Ti2Cs5Cl13's room-temperature ML-estimated elastic constant C11 is 17.7 GPa.